Values estimated by a neural network for known or invented materials.

[ML-r2SCAN+rVV10 with HSE06 band edges] monolayer MoSSe (Se side down) on As(0001) (remark: this method failed a lab check): electron Schottky barrier = 0.7 eV
[ML-r²SCAN] film of CoRu on a-ZrO2 (remark: a learned potential made the glass; this method failed a lab check): effective work function = 4.5 eV
[ML-r2SCAN+U] Cd1 O6 Sn1 Y2 in R-3: m_h* = 1.7 mₑ
[ML-r2SCAN with HSE06 band edges] ZnS(001) covered by TiB (remark: this method failed a lab check): electron Schottky barrier = 1.0 eV
[an ML model of a dielectric-dependent hybrid + spin-orbit coupling] SrZr0.5Hf0.5O3/LaScO3 on BaTi0.5Ge0.5O3(001) (remark: this method failed a lab check): valence band offset ΔE_v (positive if lower in LaScO3) = -0.5 eV
[ML-r2SCAN with hybrid band edges] amorphous Sm0.6Pr0.4O1.5 on 4H-SiC (remark: a learned potential made the glass; this method failed a lab check; 4f levels left out): ΔE_c (barrier for electrons) = -0.3 eV
[ML-r2SCAN+rVV10] 1L-BiOBr on a Hf(10-10) electrode: ideal work of separation (unrelaxed) = 1.1 J/m²
[ML-r2SCAN+rVV10 with HSE06 band edges] O1 Sr2 Te1 in P4/nmm, Te_i (remark: further charges may be stable): (+/0) level relative to the valence band maximum = 0.7 eV
[ML-r²SCAN] Ag2 Ca2 Ni1 O2 Se2(20-1) slab in Cm, from the bulk band edges: VBM depth below vacuum = 4.7 eV
[ML-r2SCAN+rVV10] V2C(010) on cubic TaN(100) (remark: this method failed a lab check): interfacial work of separation = 4.4 J/m²
[ML-r²SCAN] Cu6Ga5 in C2/m (remark: without LO-TO splitting): highest phonon wavenumber at q = 0 (without LO–TO splitting) = 250 cm^-1
[ML-r2SCAN+rVV10 with HSE06 band edges] Cu10 Fe1 Ge5 S20 Zn4 in C2, v_Fe, in the growth limit that most favours this defect (remark: further charges may be stable): midgap formation energy = 0.8 eV
[ML-r²SCAN] 6H-SiC(000-1) covered by YH2: specific interface energy γ_i = 1.6 J/m²
[ML-r²SCAN] Hg1 Li2 Se4 Si1 in I-4: K_0 = 36 GPa
[ML-DD-RSH-CAM] Ba3 F10 Hf1 in Cmcm, In_Hf (remark: further charges may be stable): (0/-) level relative to the valence band maximum = 4.1 eV
[ML-r²SCAN] Hf1 In1 Ir1 Rh1 in F-43m: plasma frequency = 4.5 eV
[ML-r2SCAN+rVV10] TiN(001)/rock salt-type CaO(110) (remark: this method failed a lab check): interfacial work of separation = 1.3 J/m²
[ML-HSE] Bi5 Fe2 Mo2 O24 Y7 in P-1: estimated energy band gap = 1.6 eV
[ML-GW (G₀W₀@r2SCAN)] La2 Mo3 O12 in C2/c: estimated energy band gap = 5.7 eV
[ML-HSE] Ga6 In17 O36 Sc1 in P1: estimated energy band gap = 3.0 eV
[an ML model of a learned potential] Si0.85Al0.11Y0.04O1.925 glass: ρ_mass = 2.3 g/cm3
[ML-r2SCAN+rVV10 with HSE06 band edges] PrN(100) deposited on BaSnO3(100) (remark: 4f levels left out): valence band offset ΔE_v (positive if lower in BaSnO3) = 2.2 eV
[ML-r²SCAN] Co10W3Au3 in Pm-3m, (111) surface: vacuum work function = 4.8 eV
[ML-r²SCAN] As1 Pt1 Rh1 Si1 in Pmn21: estimated energy band gap = 0.0 eV
[ML-r2SCAN+U] F4 Fe1 Mn1(010) slab in Pnc2, from the bulk band edges: VBM depth below vacuum = 5.6 eV
[ML-r2SCANh] Hf1 Na2 Te3 in C2/m: estimated energy band gap = 1.7 eV
[ML-r²SCAN] TlLaP2Se6 in P21: average LTC at room temperature excluding isotope scattering, from r2SCAN Boltzmann transport calculations = 0.5 W m⁻¹ K⁻¹
[ML-HSE06 with spin-orbit coupling] Cu1 Ge1 P2 in I-42d: estimated energy band gap = 0.0 eV
[ML-r2SCAN+rVV10] Cd(0001) on SrO(110) (rock salt structure) (remark: this method failed a lab check): interfacial work of separation = 1.2 J/m²
[ML-r2SCAN+rVV10] 1L-ZrS2 on a Cu(110) electrode: ideal work of separation (unrelaxed) = 1.3 J/m²
[ML-HSE06 + spin-orbit coupling] Hg0.375Mg0.625S/InP on In0.125Ga0.875P(001) (remark: this method failed a lab check): conduction band offset ΔE_c (positive if lower in Hg0.375Mg0.625S) = 0.2 eV
[ML-r²SCAN] Ag1 As2 Ga3 S2 in P-4m2 (remark: without LO-TO splitting): highest phonon wavenumber at q = 0 (without LO–TO splitting) = 339 cm^-1